Properties predicted by machine learning for real and hypothetical materials (not calculations).

* amorphous Ag11In17Te72: ML-r2SCAN with HSE06's shift (remark: a learned potential made the glass; this method failed a lab check) predicted Tauc gap 0.54 eV
* amorphous germanium-antimony-tellurium (8 at.% Ge, 6 at.% Sb and 86 at.% Te): ML-r2SCAN with HSE06's shift (remark: a learned potential made the glass; this method failed a lab check) predicted Tauc gap 0.51 eV
* amorphous Si21In10Te69: ML-r2SCAN with HSE06's shift (remark: a learned potential made the glass; this method failed a lab check) predicted Tauc gap 1.02 eV
* amorphous Si76P18Al6 oxynitride with 63% N: ML-r2SCAN with HSE06's shift (remark: a learned potential made the glass; this method failed a lab check) predicted Tauc gap 4.98 eV
* amorphous La$_{25.6}$Hf$_{12}$O$_{62.4}$: ML-r2SCAN with HSE06's shift (remark: a learned potential made the glass; this method failed a lab check) predicted Tauc gap 5.23 eV
* amorphous Si$_{14.8}$Zr$_{14.5}$Sr$_{6}$O$_{64.7}$: ML-r2SCAN with HSE06's shift (remark: a learned potential made the glass; this method failed a lab check) predicted Tauc gap 5.62 eV
* amorphous Y$_{23.9}$Bi$_{12.4}$W$_{2.3}$O$_{61.4}$: ML-r2SCAN with HSE06's shift (remark: a learned potential made the glass; this method failed a lab check) predicted Tauc gap 3.57 eV
* amorphous gallium-indium-silicon-selenium (22 at.% Ga, 16 at.% In, 40 at.% Si and 22 at.% Se): ML-r2SCAN with HSE06's shift (remark: a learned potential made the glass; this method failed a lab check) predicted Tauc gap 0.88 eV